Estimates, from a fitted model

compound | ML-estimated volume per atom [Å³/atom]
CsMoNa$_3$O$_5$ is 16.52
RbAg2SeS6 is 24.7
Ca$_3$Cl$_{17}$K$_7$Pt$_2$ is 27.7
Ag$_2$Cl$_{18}$Zr$_7$ is 24.2
ClFe$_9$O$_{18}$P$_2$ is 11.63
CsCuSe$_3$Ti is 25.4
C$_4$IrTi$_5$ is 11.23
Ni3Ag2Ta3HO12 is 11.01